Machine-learning estimates, not calculations

According to estimated r2SCAN+rVV10, a Pbcn W2C(101)/Im-3m Na(111) junction has a work of separation of 1.59 J/m².
At the estimated r2SCAN+rVV10 level, a Pm-3m Po(100)/Cmcm ZrSi(001) junction shows a work of separation of 1.3 J/m².
According to estimated r2SCAN+rVV10, a Fm-3m RbI(100)/Ia-3 Lu2O3(100) junction has a work of separation of 0.71 J/m².
According to estimated r2SCAN+rVV10, a R-3m NaLuS2(0001)/C2/m Lu2Si2O7(110) junction has a work of separation of 0.58 J/m².
According to estimated r2SCAN+rVV10, a P6/mmm ThIr5(0001)/Fd-3m LaRu2(111) junction has a work of separation of 4.61 J/m².
At the estimated r2SCAN+rVV10 level, Fd-3m YNi2(110) on I4/mmm Hf3Te2(001) shows a work of separation of 1.62 J/m².
According to estimated r2SCAN+rVV10, a R-3c Ti2O3(01-12)/I4_1/amd Sn(100) junction has a work of separation of 0.92 J/m².
At the estimated r2SCAN+rVV10 level, an I4_1/a CaZnF4(101)/P-3m1 Pr2O2S(01-11) junction shows a work of separation of 1.11 J/m².
At the estimated r2SCAN+rVV10 level, Cmcm HfGe2(010) on Fddd Sc2S3(001) (remark: this method failed a lab check: work of separation) shows a work of separation of 1.21 J/m².
At the estimated r2SCAN+rVV10 level, an I4/mmm NbGa3(112)/Fm-3m HoAs(100) junction shows a work of separation of 1.51 J/m².
According to estimated r2SCAN+rVV10, a Fm-3m Pt(100)/Pnnm FeSe2(101) junction (remark: this method failed a lab check: work of separation) has a work of separation of 2.32 J/m².
At the estimated r2SCAN+rVV10 level, a P6/mmm CoSn(0001)/P6_3/mmc Hf3Al3C5(0001) junction shows a work of separation of 3.3 J/m².
At the estimated r2SCAN+rVV10 level, F-43m GaP(110) on P21/c Ca3WO6(001) shows a work of separation of 1.24 J/m².
At the estimated r2SCAN+rVV10 level, a C2/m TaAs2(20-1)/P4_12_12 SiO2(001) junction (remark: this method failed a lab check: work of separation) shows a work of separation of 1.18 J/m².
At the estimated r2SCAN+rVV10 level, an Im-3m Na(100)/Fd-3m SrPd2(100) junction shows a work of separation of 1.19 J/m².
At the estimated r2SCAN+rVV10 level, Fm-3m Ag(110) on Fm-3m ScB12(110) shows a work of separation of 2.45 J/m².